Estimates for ideal, clean interfaces

When hexagonal TiB2 (0001)/B2 TbMg (111) is calculated with estimated r2SCAN+rVV10, the interface separation energy is 4.21 J m⁻².
We ran estimated r2SCAN+rVV10 on Sn (100) on top of Ru-terminated RuSi (111) (remark: this method has passed no lab check, and failed one on pairs that react) and found that its work of interfacial separation per unit area is 2.59 J m⁻².
When rhombohedral MgPdF6 (01-12)/orthorhombic Ge2ON2 (010) is calculated with estimated r2SCAN+rVV10, the interface separation energy is 1.06 J m⁻².
We ran estimated r2SCAN+rVV10 on Rh(111) on Ti5Si3(10−10) (Mn5Si3 structure) (remark: this method has passed no lab check, and failed one on pairs that react) and found that its work of interfacial separation per unit area is 5.73 J m⁻².
When bcc Cs (110)/tetragonal Ba4As2O (001) is calculated with estimated r2SCAN+rVV10 (remark: this method failed a lab check: work of separation), the interface separation energy is 0.34 J m⁻².
We ran estimated r2SCAN+rVV10 on loellingite FeAs2 (001)/rhombohedral B6P (01-12) and found that its interface separation energy is 3.34 J m⁻².
When orthorhombic Pd3S (001)/pyrochlore La2Zr2O7 (110) is calculated with estimated r2SCAN+rVV10 (remark: this method failed a lab check: work of separation), the interface separation energy is 0.87 J m⁻².
When P-31m Ta2N(11-2-1) on P42/mnm FeF2(101) is calculated with estimated r2SCAN+rVV10 (remark: this method failed a lab check: work of separation), the interface separation energy is 2.08 J m⁻².
When Pm-3m MgPd(110) on Pnma ZrPtGe(100) is calculated with estimated r2SCAN+rVV10, the interface separation energy is 2.76 J m⁻².
When α-Ti3AlC2 (0001)/hexagonal BeO (0001)A is calculated with estimated r2SCAN+rVV10 (remark: this method failed a lab check: work of separation), the interface separation energy is 3.08 J m⁻².
When cubic MgPd (110)/B2 YAg (110) is calculated with estimated r2SCAN+rVV10, the interface separation energy is 2.28 J m⁻².
We ran estimated r2SCAN+rVV10 on AgMg (110) on top of ZnGa2O4 (001) (remark: this method failed a lab check: a work of adhesion's change between two substrates) and found that its work of interfacial separation per unit area is 1.28 J m⁻².